ML estimates (not calculations)

ML-HSE06 with spin–orbit coupling gives InAs0.25P0.75/Ge0.875Sn0.125 on InP(001) (remark: this method failed a lab check) an electron barrier from the first layer into the second of -0.2 eV. ML-HSE06 with spin–orbit coupling predicts that the interface of GaAs$_{1-x}$Sb$_x$ (x = 0.125) with In$_{0.4375}$Al$_{0.1875}$Ga$_{0.375}$As grown on Al$_{0.9375}$Ga$_{0.0625}$As(001) (remark: this method failed a lab check) has an electron barrier from the first layer into the second of -0.1 eV. ML-HSE06 with spin–orbit coupling gives the interface of InAs$_{1-x}$P$_x$ (x = 0.625) with MgSe grown on GaSb(001) (remark: this method failed a lab check) an electron barrier from the first layer into the second of 1.1 eV. ML-HSE06 with spin–orbit coupling gives AlAs0.125Sb0.875/Al0.4375Ga0.5625As on In0.125Al0.875Sb(110) (remark: this method failed a lab check) an electron barrier from the first layer into the second of -1.1 eV. ML-HSE06 with spin–orbit coupling gives the interface of Al$_x$Ga$_{1-x}$As (x = 0.4375) with In$_{0.3125}$Al$_{0.25}$Ga$_{0.4375}$P grown on GaAs(001) (remark: this method failed a lab check) an electron barrier from the first layer into the second of -0.2 eV. ML-HSE06 with spin–orbit coupling gives the interface of In$_x$Ga$_{1-x}$As (x = 0.375) with AlAs$_{1-x}$P$_x$ (x = 0.5) grown on GaAs(001) (remark: this method failed a lab check) an electron barrier from the first layer into the second of 0.2 eV. ML-HSE06 with spin–orbit coupling predicts that the interface of AlAs with In$_{0.4375}$Al$_{0.0625}$Ga$_{0.5}$P grown on Ge(110) (remark: this method failed a lab check) has an electron barrier from the first layer into the second of 0.1 eV. ML-HSE06 with spin–orbit coupling predicts that the interface of Ge with AlP grown on ZnSe(110) (remark: this method failed a lab check) has an electron barrier from the first layer into the second of -0.3 eV. ML-HSE06 with spin–orbit coupling gives the interface of In$_{0.1875}$Al$_{0.4375}$Ga$_{0.375}$N with In$_x$Al$_{1-x}$N (x = 0.25) grown on GaN(0001) (remark: this method failed a lab check) an electron barrier from the first layer into the second of 0.1 eV. ML-HSE06 with spin–orbit coupling gives the interface of GaAs$_{1-x}$P$_x$ (x = 0.375) with AlAs$_{0.6875}$P$_{0.0625}$Sb$_{0.25}$ grown on InAs$_{0.25}$P$_{0.75}$(001) (remark: this method failed a lab check) an electron barrier from the first layer into the second of 0.3 eV. ML-HSE06 with spin–orbit coupling gives the interface of AlAs$_{1-x}$Sb$_x$ (x = 0.4375) with In$_{0.25}$Ga$_{0.75}$As$_{0.5}$Sb$_{0.5}$ grown on InAs(001) (remark: this method failed a lab check) an electron barrier from the first layer into the second of -0.6 eV. ML-HSE06 with spin–orbit coupling predicts that the interface of In$_x$Ga$_{1-x}$As (x = 0.875) with In$_{0.9375}$Ga$_{0.0625}$As$_{0.75}$P$_{0.25}$ grown on GaSb(001) (remark: this method failed a lab check) has an electron barrier from the first layer into the second of 0.1 eV. ML-HSE06 with spin–orbit coupling gives In0.0625Ga0.9375Sb/Al0.125Ga0.875Sb on In0.625Al0.375As(110) (remark: this method failed a lab check) an electron barrier from the first layer into the second of 0.1 eV. ML-HSE06 with spin–orbit coupling gives the interface of Zn$_x$Mg$_{1-x}$Se (x = 0.75) with Si$_{1-x}$Ge$_x$ (x = 0.1875) grown on GaAs(110) (remark: this method failed a lab check) an electron barrier from the first layer into the second of -0.3 eV. ML-HSE06 with spin–orbit coupling predicts that GaAs0.8125Sb0.1875/Al0.0625Ga0.9375As on GaAs(110) (remark: this method failed a lab check) has an electron barrier from the first layer into the second of 0.0 eV. ML-HSE06 with spin–orbit coupling predicts that the interface of ZnSe$_{1-x}$Te$_x$ (x = 0.25) with GaAs$_{1-x}$Sb$_x$ (x = 0.625) grown on InP(001) (remark: this method failed a lab check) has an electron barrier from the first layer into the second of -0.1 eV.